Machine-learning estimates for real and hypothetical materials (not first-principles results):

With ML-r2SCAN+rVV10, we obtain for non-crystalline Si0.44Al0.33Zr0.23O0.73N0.73 (remark: a learned potential made the glass) a formation energy of -2.2 eV atom⁻¹.

Calculations on AlTiAs2 (space group #65) with ML-r2SCAN+rVV10 yield a bulk elastic modulus of 99 GPa.